Estimated by a model fitted to DFT

1. wurtzite GaN (P63mc), Ca on the Ga sublattice next to Na on the Ga sublattice: ML-predicted HSE06 (remark: shallow levels aren't counted) thermodynamic charge transition level (-2/-3) from the valence band 1.92 eV
2. monoclinic HfO2 (P21/c), P on O's site next to interstitial F: ML-estimated HSE06 (remark: shallow levels aren't counted) energy of the +6/+4 transition above the valence band top 1.2 eV
3. 4H-SiC, Sc on Si's site next to interstitial N: ML-HSE06 (remark: shallow levels aren't counted) location of ε(-1/-2) above the valence band edge 2.47 eV
4. monoclinic ZrO2, As-on-Zr substitution with Nb occupying one Zr site as its nearest neighbour: ML-HSE06 (remark: shallow levels aren't counted) ε(+2/0) referenced to the valence band edge 3.02 eV
5. HfZrO4 (Pc), vacancy of Hf next to a vacancy of Zr, an ordered alloy: ML-HSE06 (remark: shallow levels aren't counted) transition level above valence band (-2/-3) 2 eV
6. molybdenite (MoS2) (P63/mmc), La_Mo substitution beside La on the Mo site: ML-estimated HSE06 (remark: shallow levels aren't counted) ε(-1/-2) referenced to the valence band edge 0.86 eV
7. β-Ga2O3, 1NN complex of a single Li atom replacing Ga with the Mo-on-Ga substitution: ML-predicted HSE06 (remark: shallow levels aren't counted) 0/-1 charge-state transition energy above the VBM 2.91 eV
8. Si-I, Mn interstitial next to Ag on the Si sublattice: ML-estimated HSE06 (remark: shallow levels aren't counted) thermodynamic charge transition level (+1/0) from the valence band 0.33 eV
9. hexagonal BN, Mo substituting for B in the first coordination shell of B occupying one N site: ML-estimated HSE06 (remark: shallow levels aren't counted) ε(+1/0) − E_V 2.94 eV
10. theta-Al2O3 (C2/m), Sr_Al-V_O pair: ML-predicted HSE06 (remark: shallow levels aren't counted) position of the +1/-1 level above the VBM 4.26 eV